Rough figures, taken from calculations and perturbed at random.

The electron barrier from the first layer into the second obtained with approximate HSE06 with spin–orbit coupling for In0.5Ga0.5As0.5625P0.4375/In0.25Al0.125Ga0.625As0.9375P0.0625 on Al0.375Ga0.625As(001) is -0.2 eV.
System: substitutional Bi on the As site at the AlAs/GaAs(001) interface (0.78·10¹⁴ at./cm²); functional: approximate DFT (r2SCAN); shift of the band offsets (AlAs less GaAs): -0.01 eV.
In the case of a Σ11(113) Ir GB with C inserted interstitially at position 1, the segregation energy per defect from approximate DFT (r2SCAN) is -0.29 eV.
The approximate DFT (r2SCAN) data give the binding energy (positive if they attract) (S_N(+1) + Sc_Ga(0) → S_N–Sc_Ga(+1)) for the (S$_\text{N}$ + Sc$_\text{Ga}$) complex in GaN (gallium nitride) as -0.12 eV.
Property: work of separation; system: cubic PbSe(100) covered by hexagonal LaGa$_2$(10$\bar{1}$2) (remark: this method failed a lab check: work of separation); approximate r2SCAN+rVV10 value: 1.8 J/m².
For the (C$_\text{O}$ + F$_\text{i}$) complex in α-quartz silica (P3$_2$21) (remark: C_O–F_i can rearrange into a lower defect), we find the approximate hybrid DFT (HSE06) transition level above valence band (+1/0) to be about 2.1 eV.
In the case of B_Al, B_Ga or B_In at the In$_{0.5}$Al$_{0.5}$P/In$_{0.5}$Ga$_{0.5}$P(001) interface (1.55·10¹⁴ at./cm²), the segregation energy (from the interior of In0.5Al0.5P) from approximate DFT (r2SCAN) is -0.09 eV.
With exchange and correlation described by approximate r2SCAN+rVV10 with HSE06 band edges, the hole barrier from the lower sheet into the upper for monolayer MoSi$_2$N$_4$ stacked on monolayer PtSSe (remark: this method failed a lab check: barrier for holes) is about 0.55 eV.
For the valence offset (film less substrate) of F-43m GaN(110) on P-3m1 HfS2(0001), approximate r2SCAN+rVV10 with HSE06 band edges yields about 0.8 eV.
For a system consisting of the (Ga$_\text{Mg}$ + Li$_\text{Mg}$) complex in MgO (magnesium oxide), the approximate hybrid DFT (HSE06) transition level above valence band (+1/0) is -0.1 eV.
When vacancy-assisted diffusion of substitutional Cu on Ti sites in hcp titanium is treated with approximate DFT (r2SCAN), the solute-vacancy binding energy (positive if they attract) is about 0.07 eV.
In the approximate HSE06 with spin–orbit coupling description of arsenic substituted for silicon at site 7 (next to 1 Ti and 3 Si) in atomic layer 1 of wide sample 5 of an amorphous Ti$_{0.50}$Si$_{0.50}$ contact on silicon, the segregation energy from the bulk is -0.70 eV.
The approximate hybrid DFT (HSE06) data give the migration barrier (in all three dimensions) for vacancy-assisted diffusion of substitutional C on Ge sites in Ge (germanium) (net charge 0) (remark: The final single points moved r2SCAN's barrier by -0.16 eV, so it depends on the k-points, or on which electronic state a run finds; At the lowest form or the saddle a carrier is only weakly bound, and spreads over much of the supercell) as about 2.19 eV.
For W Σ5(310) GB + B_i (site 1) + B_i (site 2), we find the approximate LDA (VASP, on a learned potential's structure) segregation energy per defect to be -3.5 eV.
Within the approximate HSE06 with spin–orbit coupling approximation, the segregation energy from the bulk for silicon contacted by amorphous Ti$_{0.50}$Si$_{0.50}$ (sample 3) with In in place of Si at site 1 of plane 3 (4 neighboring Si atoms) takes the value about -1.45 eV.
[approximate r2SCAN+rVV10 with HSE06 band edges] The electron barrier for MgCu2-type ZrW$_2$(111) on a rhombohedral MoS$_2$(0001) substrate (remark: this method failed a lab check: a barrier's change between two metals on one substrate) is about 0.9 eV.
Checked the approximate DFT (r2SCAN) upper bound on the migration barrier (in all three dimensions) for Cl hopping between interstitial positions in tetragonal tin monoxide (singly negative) and got 0.9 eV.
